Sn2Pd5P2 (P4/mmm), (102) surface by ML-GGA-PBEsol => work function 4.67 eV